Estimated by a model fitted to DFT

With ML-HSE06, we obtain for the Fe_Hf-Lu_Hf complex in baddeleyite-type HfO2 (remark: shallow levels aren't counted) a -1/-2 ionization level above the VBM of 1.44 eV.